# Values estimated by a neural network for materials that may not exist

Within ML-hybrid DFT (HSE06), Rb$_3$GaGeTe$_2$P in Pnma is found to have a predicted band gap E$_g$ of 1.6 eV.
Within ML-hybrid DFT (HSE06), Y2AgCoO4 in P-6m2 is found to have a predicted band gap E$_g$ of 2.8 eV.
Within ML-DD-RSH-CAM with spin-orbit coupling, CdSb$_2$O$_6$ in P312 is found to have a predicted band gap E$_g$ of 4.7 eV.
Cs$_3$LaTc$_3$Se$_2$F$_{25}$ in P1 was studied in ML-hybrid DFT (HSE06), where its predicted band gap E$_g$ equals 3.7 eV.